Properties predicted by machine learning for known or invented materials (not simulated directly):

Calculations on a-SiTiZrON (27.7 at.% Si, 6 at.% Ti, 3.7 at.% Zr, 38.2 at.% O and 24.4 at.% N) with ML-r²SCAN (remark: a learned potential made the glass) yield an εs of 9.2.